Estimates, from a fitted model

For each compound: ML-estimated longitudinal sound velocity [km/s]; ML-estimated bulk modulus [GPa]
Nb3FeC2 7.0 246
Rb3Fe2Br7 2.6 15.8
Mg2Ge0.039Si0.351Sn0.6Bi0.01 5.6 46.9
HfBr4 2.1 11.7
KLiH6SO7 4.5 25.2
Fe0.98Ni0.02 5.8 157
Fe4SnAs3 4.6 99
Li2Ge 4.9 36.8
EuB2As4 4.2 55